Surrogate-model predictions

At the ML-predicted HSE06 level, a Mg atom occupying an Al lattice site paired with interstitial Ni in alpha-Al2O3 (R-3c) shows a pairing energy for neutral defects (positive if bound) of 4.42 eV.